Values estimated by a neural network (not simulated directly)

Q: What does ML-DFT-HSE06 give for Ca1 K3 S7 Y3 (space group #160)?
A: The predicted Eg is 3.14 eV.

Task: estimate the ML-DFT-HSE06 result for Ca2 K1 O12 Rh1 Ti4 (space group #25).
Answer: predicted Eg 2.65 eV

Task: estimate the ML-HSEsol result for Ga5 P4 Sb1 (space group #36).
Answer: predicted Eg 1.66 eV

Task: estimate the ML-evGW0 result for Ir1 O48 Si15 Zn16 (space group #1).
Answer: predicted Eg 3.65 eV

Task: estimate the ML-DFT-HSE06 result for In2 Se5 (space group #15).
Answer: predicted Eg 1.85 eV

Task: estimate the ML-DFT-HSE06 result for Cu2 Mg3 Te9 V1 (space group #164).
Answer: predicted Eg 0.00 eV

Task: estimate the ML-DFT-HSE06 result for Ag1 As1 O3 (space group #136).
Answer: predicted Eg 1.34 eV

Task: estimate the ML-DFT-HSE06 result for palladium diselenide (PdSe2) (space group #36).
Answer: predicted Eg 0.06 eV

Q: What does ML-DFT-HSE06 give for Ba1 Cs2 O6 Se2 (space group #166)?
A: The predicted Eg is 5.77 eV.

Q: What does ML-DFT-HSE06 give for CaYAgSe3 (space group P21/m)?
A: The predicted Eg is 1.54 eV.

Q: What does ML-DFT-HSE06 give for Cu2 Ge1 O12 S2 W1 (space group #2)?
A: The predicted Eg is 2.00 eV.

Task: estimate the ML-DFT-HSE06 result for Zn3MoN4 (space group Pmn21).
Answer: predicted Eg 3.30 eV

Task: estimate the ML-DFT-HSE06 result for In2LiGeTe4 (space group P2/m).
Answer: predicted Eg 0.00 eV

Q: What does ML-DFT-HSE06 give for Au1 Cl3 Na4 (space group #65)?
A: The predicted Eg is 3.32 eV.

Task: estimate the ML-DFT-HSE06 result for Fr2 O3 Pu1 S2 (space group #63).
Answer: predicted Eg 1.65 eV

Q: What does ML-DFT-HSE06 give for Ba2 S1 Te1 (space group #160)?
A: The predicted Eg is 2.42 eV.

Task: estimate the ML-DFT-HSE06 result for Ge1 Mn1 Se3 (space group #11).
Answer: predicted Eg 0.00 eV

Q: What does ML-DFT-HSE06 give for C8H6CaO5 (space group #14)?
A: The predicted Eg is 4.65 eV.

Q: What does an ML model of an optimally tuned hybrid with spin-orbit coupling give for Al3AgHgS4I4 (space group P-1)?
A: The predicted Eg is 3.72 eV.

Q: What does ML-DD-RSH-CAM with spin-orbit coupling give for Cd6 O8 Sn1 (space group #14)?
A: The predicted Eg is 2.28 eV.

Q: What does ML-DFT-HSE06 give for As1 Co3 Fe3 (space group #166)?
A: The predicted Eg is 0.00 eV.

Q: What does ML-HSEsol give for Hf3 O12 Sr4 Ti1 (space group #156)?
A: The predicted Eg is 4.50 eV.

Q: What does ML-DFT-HSE06 give for O6 Pd1 Sr4 (space group #167)?
A: The predicted Eg is 3.35 eV.

Q: What does ML-DFT-HSE06 give for C2 Cl28 La3 Sc9 (space group #2)?
A: The predicted Eg is 3.07 eV.

Task: estimate the ML-DFT-HSE06 result for Ge2 Ta1 Th1 (space group #62).
Answer: predicted Eg 0.00 eV

Task: estimate the ML-DFT-HSE06 result for Au2 Mo1 O6 Pt1 (space group #2).
Answer: predicted Eg 1.29 eV

Q: What does ML-DFT-HSE06 give for C8H11N3O3S (space group #2)?
A: The predicted Eg is 3.83 eV.

Task: estimate the ML-DFT-HSE06 result for Be2 Ca3 O8 Sr3 (space group #127).
Answer: predicted Eg 5.05 eV

Q: What does ML-HSEsol give for Ba3 N3 Sc1 (space group #64)?
A: The predicted Eg is 1.86 eV.

Task: estimate the ML-DFT-HSE06 result for Cl6 Ge1 Na2 Sn1 (space group #9).
Answer: predicted Eg 4.03 eV

Q: What does ML-G0W0 with spin-orbit coupling give for CaZnTi2O6 (space group Amm2)?
A: The predicted Eg is 4.66 eV.

Q: What does ML-DFT-HSE06 give for Sc6PdSe5 (space group C2/m)?
A: The predicted Eg is 0.00 eV.